Properties predicted by machine learning for possibly hypothetical materials

ML-r2SCAN run on hexagonal columbium (Nb) [P6_3/mmc], titanium dissolved at low concentration finished: solution energy E_sol (elemental solute reference) = 0.02 eV
an ML model of a dielectric-dependent hybrid+SOC run on LaGa0.75Sc0.25O3/KNbO3 on SrZr0.5Sn0.5O3(001) (remark: this method failed a lab check) finished: band offset CBM(KNbO3) − CBM(LaGa0.75Sc0.25O3) = -3.21 eV
ML-r2SCAN+rVV10 run on cubic Co4Ga3Sn [Im-3m] finished: formation enthalpy = -0.04 eV atom⁻¹
ML-r2SCAN+rVV10 run on amorphous Al–Mg–Si–O (22.5 at.% Al, 16.1 at.% Mg, 3.8 at.% Si and 57.5 at.% O) (remark: a learned potential made the glass) finished: ΔE_form = -3.10 eV atom⁻¹